ML-HSE06 predicts that amorphous Ge38Ga10Se52 (remark: a learned potential made the glass) has a predicted E_g excluding tail states of 1.97 eV.
ML-r2SCAN predicts that AlSiCN (Pmm2) has an enthalpy of formation of -0.79 eV/atom.